Estimates, from a fitted model

Each compound, then its ML-estimated refractive index
Na0.96K0.04F, 1.32
TlAuI4, 2.65
Ga3Ag3PbSe8, 2.82
Y2Ta2O7Cl2, 2.02
Cs2Ca2Te3S12, 2.33
KNaMnO2, 1.77
Mn0.2Pb0.94Pd0.8O2, 2.97
SnCl4 [No. 205], 1.67
CsTl(SO4)2, 1.65
CeBr2.4I0.6, 1.94
TlBrO4 [Pnma], 1.83
Rb2TiBr2Cl4, 1.89
NaLiCr2V2S9, 3.04
Na2SrS2O8 [No. 15], 1.55
CdF6Zn2, 1.52
Ho3NbTe7, 3.66
K3WO8, 1.65
KNiH4Se2Cl3, 1.84
Na4MnI2O2 [No. 12], 1.80
Al2ZrO4.09F1.91H0.09, 1.76
In6GeTe10, 3.23
As0.05N0.95 [No. 64], 1.44
AgZnP, 3.95
Sr3B2N4, 1.98